Estimates, from a fitted model

# ML-estimated enthalpy of formation [eV/atom]; ML-estimated Youngs modulus [gigapascals]
Br3OV -1.22 15.5
Ca3Mo2O9 -2.73 91
LiB -0.27 126
Cu0.6Cd0.4Cr2Se4 -0.66 75
F-43m CrBr -0.68 30.3
CsSr3Br4Cl3 -2.58 27.8
Cl3In -1.40 20.0
Li3FeF6 -2.95 81
Ni0.9Sb0.1 -0.10 194
Na2IrF6 -2.31 46.9
P-6m2 Ga0.93In0.07Se -0.83 46.6
SiCo2Sn -0.28 226
BeFe2O4 -2.08 220
Er2Zr2IrO9 -3.20 189
Br3N 0.20 13.0
Ho2Pd2O7 -2.16 234
Ir3Al2 -0.71 315
La3Tb2I15 -1.69 26.8
K2B2H2O5 -2.15 39.5
ordered Se0.25S0.75Ge -0.34 51
TeSe2 -0.03 36.8
Mn3Sb0.0975N1.8525 -0.41 212
Cl2S2O13 -0.48 18.6
Sc2Cu -0.23 75